A fitted model's guesses.

Calculations on Na$_4$Al$_2$Cu$_2$H$_{12}$Ir$_2$Ru (P$\bar{3}$m1) with ML-DFT (r2SCAN) yield a predicted band gap of 1.24 eV.